These calculated values have been blurred a little, so none is exact.

[approximate PBE0] The binding energy (positive if they attract) (In_Hf(-1) + S_O(+4) → In_Hf–S_O(+3)) for the sulfur-indium pair (S_O–In_Hf) in monoclinic HfO2 (P2_1/c) (remark: a level of In_Hf–S_O may be missing) is about 1.6 eV.
Evaluating the segregation energy (from the interior of Si0.5Ge0.5) for Pb in place of Ge or Si at the interface of Si0.5Ge0.5 on Si(001) (0.84×10¹⁴ per cm²) (remark: the alloy is an ordered stand-in) with approximate r2SCAN meta-GGA gives about -0.01 eV.
Here the segregation energy (from the interior of GaAs) for B substituting for Al or Ga at the AlAs/GaAs(001) interface (1.56×10¹⁴ per cm²) is given by approximate HSE06 hybrid DFT as 0.02 eV.
Using approximate r2SCAN meta-GGA, we find that the transition level above valence band (-1/-3) for C on Al's site in alpha-Al2O3 (R-3c) (remark: the host may rearrange around C_Al(-3)) is 5.2 eV.
The approximate r2SCAN meta-GGA result for the upper bound on the migration barrier (in all three dimensions) of diffusion of interstitial chlorine in GeO2 (P3_121, α-quartz, q=-1) is about 0.6 eV.
For reference, the approximate r2SCAN+rVV10 with HSE06 band edges hole barrier from the lower sheet into the upper for antimonene/InSe bilayer (remark: this method failed a lab check: barrier for holes) is -1.82 eV.
Question: For the tin-cadmium pair (Sn_In–Cd_In) in cubic InP (F-43m), what is the binding energy (positive if they attract) (between neutral defects) in approximate HSE06 hybrid DFT? Answer: 1.43 eV.
The approximate r2SCAN meta-GGA number for the segregation energy (from the interior of Si0.75Ge0.25) of interstitial Cu at the Si0.75Ge0.25/Si(110) interface (0.6×10¹⁴ per cm²) (remark: the alloy is an ordered stand-in) is -0.15 eV.
